Neural-network predictions for materials that may not exist (not simulated directly)

We ran ML-r²SCAN on MgPdEr (space group No. 62) and found that its intrinsic resistivity at 300 K is 25.7 micro-ohm cm.